A fitted model's guesses for known or invented materials (not first-principles results)

Calculations on amorphous Si38La38Zr24 oxynitride with 23% N with ML-r²SCAN (remark: a learned potential made the glass) yield a form. energy of -2.90 eV atom⁻¹.
With ML-r²SCAN, we obtain for a-Si0.72Y0.18Sr0.1O1.81 (remark: a learned potential made the glass) a form. energy of -3.12 eV atom⁻¹.
Calculations on a-Si0.71Mg0.29O1.71 with ML-r²SCAN (remark: a learned potential made the glass) yield a form. energy of -2.91 eV atom⁻¹.
Calculations on a-Ga6S43Se22Si29 with ML-r2SCAN+D3 (remark: a learned potential made the glass) yield a form. energy of -0.52 eV atom⁻¹.
With ML-r2SCAN+D3, we obtain for a-Ge19S7Se56Si18 (remark: a learned potential made the glass) a form. energy of -0.31 eV atom⁻¹.
Calculations on a-As22S78 with ML-r2SCAN+D3 (remark: a learned potential made the glass) yield a form. energy of 0.01 eV atom⁻¹.
Calculations on a-As9Ge46S45 with ML-r2SCAN+D3 (remark: a learned potential made the glass) yield a form. energy of -0.12 eV atom⁻¹.
With ML-r²SCAN, we obtain for a-La0.56Si0.32Ti0.07Y0.05O1.695 (remark: a learned potential made the glass) a form. energy of -3.47 eV atom⁻¹.